A fitted model's guesses for known or invented materials (not first-principles results)

1L-WSSe (Se side down) on an IrO₂(110) electrode
functional: ML-r2SCAN+rVV10 with HSE06 band edges
remark: this method failed a lab check
electron barrier: 1.92 eV